ML-r2SCAN meta-GGA gives amorphous Al44B37Si19 oxide (remark: a learned potential made the glass) an ε(0) of 5.34.
ML-r2SCAN meta-GGA predicts that a-Al27.6Sr11.9B6.4O36.2N17.8 (remark: a learned potential made the glass) has an ε(0) of 9.9.
ML-r2SCAN meta-GGA gives a-Te20Ge10.3Zr1.7Si1.3O66.7 (remark: a learned potential made the glass) an ε(0) of 14.9.
ML-r2SCAN meta-GGA gives amorphous Si59Nb41 oxide (remark: a learned potential made the glass) an ε(0) of 8.0.
ML-r2SCAN meta-GGA gives amorphous La25As15S29W31 (remark: a learned potential made the glass) an ε(0) of 20.5.
ML-r2SCAN meta-GGA predicts that a-Si26.4B7.5Al3.5La2O37.6N23.1 (remark: a learned potential made the glass) has an ε(0) of 6.62.
ML-r2SCAN meta-GGA gives amorphous Nb38Ta32Hf30 oxide (remark: a learned potential made the glass) an ε(0) of 19.2.
ML-r2SCAN meta-GGA predicts that a-Hf23.8Al14O49.1N13.1 (remark: a learned potential made the glass) has an ε(0) of 17.3.
ML-r2SCAN meta-GGA predicts that amorphous Si59Y26P15 oxynitride with 8% N (remark: a learned potential made the glass) has an ε(0) of 7.39.
ML-r2SCAN meta-GGA gives a-Al20.6Na14.7B10.6O54.1 (remark: a learned potential made the glass) an ε(0) of 6.40.
ML-r2SCAN meta-GGA predicts that a-GeSiSe (atomic ratio Ge:Si:Se = 38:7:55) (remark: a learned potential made the glass) has an ε(0) of 15.6.
ML-r2SCAN meta-GGA gives a-Al17Y14.3Hf7.3O61.5 (remark: a learned potential made the glass) an ε(0) of 14.6.
ML-r2SCAN meta-GGA gives a-Al27.1Sr13.6Si1.7O57.6 (remark: a learned potential made the glass) an ε(0) of 9.5.
ML-r2SCAN meta-GGA predicts that a-ZrMoN (atomic ratio Zr:Mo:N = 26:23:51, density 2.580 g/cm³) (remark: a learned potential made the glass) has an ε(0) of 20.0.
ML-r2SCAN meta-GGA gives a-Ge24.6W5.1In2.2O68 (remark: a learned potential made the glass) an ε(0) of 6.78.
ML-r2SCAN meta-GGA gives a-Mg20Nb13.6Si4.2O62.3 (remark: a learned potential made the glass) an ε(0) of 14.5.